Estimated by a model fitted to DFT

At the ML-predicted r2SCAN+rVV10 level, a Bi(0001)/SrMoO4(001) stack (remark: this method failed a lab check: a work of adhesion's change between two substrates) shows a separation work of 0.28 J m⁻².

At the ML-predicted r2SCAN+rVV10 level, Pm-3m FeNi3(110) on Pnma ThSe2(101) (remark: this method failed a lab check: work of separation) shows an ideal work of separation (W_sep) of 2.16 J m⁻².

According to ML-predicted r2SCAN+rVV10, YPt2(111) [Fd-3m] on a ZrIr3(111) [Pm-3m] substrate has an ideal work of separation (W_sep) of 4.13 J m⁻².

According to ML-predicted r2SCAN+rVV10, Ag(111) [Fm-3m] on a MoB2(01-12) [R-3m] substrate has an ideal work of separation (W_sep) of 2.37 J m⁻².

According to ML-predicted r2SCAN+rVV10, MnF2(100) [P42/mnm] on a MgTa2O6(101) [P42/mnm] substrate has an ideal work of separation (W_sep) of 1.26 J m⁻².

At the ML-predicted r2SCAN+rVV10 level, HoTl(110) [Pm-3m] on a CrO2(100) [P42/mnm] substrate shows an ideal work of separation (W_sep) of 3.54 J m⁻².

At the ML-predicted r2SCAN+rVV10 level, CoAl(110) [Pm-3m] on a CrB4(001) [Pnnm] substrate shows an ideal work of separation (W_sep) of 4.22 J m⁻².

At the ML-predicted r2SCAN+rVV10 level, YbPd(111) [Pm-3m] on a Pd3Sn(111) [Pm-3m] substrate shows an ideal work of separation (W_sep) of 2.65 J m⁻².

At the ML-predicted r2SCAN+rVV10 level, a Mg(0001)/AlPO4(10−12) stack (remark: this method failed a lab check: a work of adhesion's change between two substrates) shows a separation work of 0.69 J m⁻².

According to ML-predicted r2SCAN+rVV10, Pd2Ge(11-21) [P-62m] on a Nb2O5(100) [C2/c] substrate (remark: this method failed a lab check: work of separation) has an ideal work of separation (W_sep) of 0.96 J m⁻².

According to ML-predicted r2SCAN+rVV10, LaMg3(110) [Fm-3m] on a NbC(100) [Fm-3m] substrate has an ideal work of separation (W_sep) of 1.98 J m⁻².

According to ML-predicted r2SCAN+rVV10, PtSb(10-11) [P63/mmc] on a Tc(10-10) [P63/mmc] substrate has an ideal work of separation (W_sep) of 3.2 J m⁻².

According to ML-predicted r2SCAN+rVV10, Pt(111) [Fm-3m] on a TaN(100) [Fm-3m] substrate has an ideal work of separation (W_sep) of 4.25 J m⁻².

At the ML-predicted r2SCAN+rVV10 level, Ni(100) [Fm-3m] on a CrB4(001) [Pnnm] substrate shows an ideal work of separation (W_sep) of 4.84 J m⁻².

At the ML-predicted r2SCAN+rVV10 level, PrMg(100) [Pm-3m] on a NbN(100) [Fm-3m] substrate shows an ideal work of separation (W_sep) of 2.07 J m⁻².

According to ML-predicted r2SCAN+rVV10, a TiAl(101)/C54-type TiSi2(001) stack (remark: this method has passed no lab check, and failed one on pairs that react) has a separation work of 3.77 J m⁻².